Approximate values from a learned model for known or invented materials:

When Pb2ZnCl6 (lead zinc chloride) in P-31m is calculated with ML-r2SCAN+rVV10 shifted to the HSE06 gap, the optical birefringence at 589 nm is 0.095. When Ag3 In1 O8 P2 in P-3m1 is calculated with ML-r2SCAN shifted to the HSE06 gap, the optical birefringence at 589 nm is 0.0243. When FePdF6 (iron palladium fluoride) in R-3 is calculated with ML-r2SCAN shifted to the HSE06 gap, the optical birefringence at 589 nm is 0.160. We ran ML-r2SCAN+rVV10 shifted to the HSE06 gap on Au2 Ba1 S1 Se7 Si1 Sn2 in P-1 and found that its optical birefringence at 589 nm is 0.40. When Ca2 Cs1 H2 N1 in P-3m1 is calculated with ML-r2SCAN+rVV10 shifted to the HSE06 gap, the optical birefringence at 589 nm is 0.063. We ran ML-r2SCAN shifted to the HSE06 gap + SOC on Na2Sn(CO3)2 in Cmmm and found that its optical birefringence at 589 nm is 0.25. When Ca3 O10 Se3 in P21 is calculated with ML-r2SCAN shifted to the HSE06 gap, the optical birefringence at 589 nm is 0.065. We ran ML-r2SCAN+U shifted to the HSE06 gap on Zn6CsF11 (zinc cesium fluoride) in Amm2 and found that its optical birefringence at 589 nm is 0.0163. We ran ML-r2SCAN shifted to the HSE06 gap on Ca1 I1 O6 Rh1 in P-31c and found that its optical birefringence at 589 nm is 0.26. We ran ML-r2SCAN shifted to the HSE06 gap on CaLa2PbO6 (calcium lanthanum lead oxide) in R3 and found that its optical birefringence at 589 nm is 0.058. We ran ML-r2SCAN+rVV10 shifted to the HSE06 gap on Al2 P1 Sb1 in R3m and found that its optical birefringence at 589 nm is 0.081. We ran ML-r2SCAN+U shifted to the HSE06 gap on ScCrF6 (scandium chromium fluoride) in Fm-3m and found that its optical birefringence at 589 nm is 0.0050. When Al7 Mg3 O22 Si4 in Amm2 is calculated with ML-r2SCAN shifted to the HSE06 gap, the optical birefringence at 589 nm is 0.0212. When C6H6HgCl2N4 in P21/c is calculated with ML-r2SCAN+rVV10 shifted to the HSE06 gap, the optical birefringence at 589 nm is 0.28. We ran ML-r2SCAN+U shifted to the HSE06 gap on Sn2WSc2O8 (tin tungsten scandium oxide) in P-1 and found that its optical birefringence at 589 nm is 0.161. We ran ML-r2SCAN+rVV10 shifted to the HSE06 gap on CsNaBi2Br8 (cesium sodium bismuth bromide) in P-3 and found that its optical birefringence at 589 nm is 0.0198. We ran ML-r2SCAN shifted to the HSE06 gap on F2 Mo1 Ni1 O3 in P21/m and found that its optical birefringence at 589 nm is 0.26. When C9H10NO9Sm in P-1 is calculated with ML-r2SCAN+rVV10 shifted to the HSE06 gap, the optical birefringence at 589 nm is 0.34. When Ca2 Hf1 O9 Sr1 Ti2 in P-3m1 is calculated with ML-r2SCAN+U shifted to the HSE06 gap, the optical birefringence at 589 nm is 0.0162. When F29 Hg12 O20 Ta9 in I4/m is calculated with ML-r2SCAN shifted to the HSE06 gap, the optical birefringence at 589 nm is 0.067. When C18H12O14Y2 in P-1 is calculated with ML-r2SCAN+rVV10 shifted to the HSE06 gap, the optical birefringence at 589 nm is 0.32. When YCoN3 (yttrium cobalt nitride) in C2/m is calculated with ML-r2SCAN shifted to the HSE06 gap, the optical birefringence at 589 nm is 1.80. When F3 I19 Os3 Rb6 Zr2 in P21 is calculated with ML-r2SCAN+rVV10 shifted to the HSE06 gap, the optical birefringence at 589 nm is 0.220. We ran ML-r2SCAN+rVV10 shifted to the HSE06 gap on C9H12BNO4 in P21 and found that its optical birefringence at 589 nm is 0.219.